Surrogate-model predictions for possibly hypothetical materials (not simulated directly)

With ML-r2SCAN, we obtain for Al1 Br2 Ga1 Se2 [Pm] an estimated band gap of 2.82 eV.
Calculations on Hf2In3Ni21P7 (hafnium indium nickel phosphide) [P-31m] with ML-r2SCAN yield an estimated band gap of 0.00 eV.
With ML-r2SCAN, we obtain for Li3FeMn2Zr2Sb6 [P3m1] an estimated band gap of 0.00 eV.
Calculations on Cd2 Sb1 Se2 Y1 [R3m] with ML-r2SCAN+rVV10 yield an estimated band gap of 0.52 eV.